Machine-learning estimates for materials that may not exist:

According to ML-r2SCANh, monoclinic Rb3Y2ScSe6 (space group C2/m, #12) (remark: without LO-TO splitting) has a top optical phonon of 234 cm⁻¹.

At the ML-r2SCAN meta-GGA level, cubic DyRhBi (space group F-43m, #216) (remark: without LO-TO splitting) shows a top optical phonon of 145 cm⁻¹.

According to ML-r2SCAN+rVV10, monoclinic AgZnGaS3 (space group Cc, #9) (remark: without LO-TO splitting) has a top optical phonon of 377 cm⁻¹.

According to ML-r2SCAN meta-GGA, Ba5HgTa24O66 (space group P321) (remark: without LO-TO splitting) has a top optical phonon of 938 cm⁻¹.

According to ML-r2SCAN+rVV10, CsHg2BTeI6 (space group F-43m) (remark: without LO-TO splitting) has a top optical phonon of 507 cm⁻¹.

According to ML-r2SCAN+rVV10, rhombohedral Na2HfS2 (space group R-3m, #166) (remark: without LO-TO splitting) has a top optical phonon of 325 cm⁻¹.

According to ML-r2SCAN+U, Zn5Se2(AsSe4)2 (space group P-1) (remark: without LO-TO splitting) has a top optical phonon of 299 cm⁻¹.

According to ML-r2SCAN+U, monoclinic Sc4Cr3As3O15 (space group Pm, #6) (remark: without LO-TO splitting) has a top optical phonon of 813 cm⁻¹.

At the ML-r2SCAN meta-GGA level, rhombohedral HgHfO3 (space group R3c, #161) (remark: without LO-TO splitting) shows a top optical phonon of 740 cm⁻¹.

At the ML-r2SCAN meta-GGA level, Na4Cd2Si3O10 (space group C2/c) (remark: without LO-TO splitting) shows a top optical phonon of 1041 cm⁻¹.

At the ML-r2SCAN meta-GGA level, Cs3Lu3O4(OH)4·2H2O (space group Cmc21) (remark: without LO-TO splitting) shows a top optical phonon of 3775 cm⁻¹.

According to ML-r2SCAN meta-GGA, hexagonal YHf2HgCN (space group P63/mmc, #194) (remark: without LO-TO splitting) has a top optical phonon of 659 cm⁻¹.

According to ML-r2SCAN meta-GGA, orthorhombic DyLuO3 (space group Pnma, #62) (remark: without LO-TO splitting) has a top optical phonon of 650 cm⁻¹.

At the ML-r2SCAN meta-GGA level, tetragonal Y6NpO12 (space group P4bm, #100) (remark: without LO-TO splitting) shows a top optical phonon of 706 cm⁻¹.

At the ML-HSE06+D3 level, Mn2TeSe (space group R3m) (remark: without LO-TO splitting) shows a top optical phonon of 231 cm⁻¹.

At the ML-r2SCAN meta-GGA level, monoclinic IrSn2S6 (space group C2/c, #15) (remark: without LO-TO splitting) shows a top optical phonon of 391 cm⁻¹.